Task: estimate the ML-r2SCAN result for CdSe(0001) contacted by NbB2.
Answer: interface energy 0.79 J/m²

Task: estimate the ML-r2SCAN result for Y2In3Ge in P2.
Answer: bare plasma frequency ωpl 3.21 eV